Estimates, from a fitted model

# ML-estimated energy of formation [eV/at.]; ML-estimated highest phonon frequency [cm-1]; ML-estimated average atomic volume [Å^3]
Ga₀.₁H₁.₅Ti₀.₉ -0.47 1413 8.22
K₄HfO₄ (P2₁/c) -2.37 624 19.79
Rb8GeO6 -1.57 538 22.7
Sc₃ReO₈ -3.10 856 11.15
Ni2ZrSb -0.67 223 15.56
Sr3Fe2P6O21 -2.69 1220 12.77
K₂TeMn₂Cl₈ -1.55 300 27.7
Li2CuB3Cl13 -1.29 864 22.3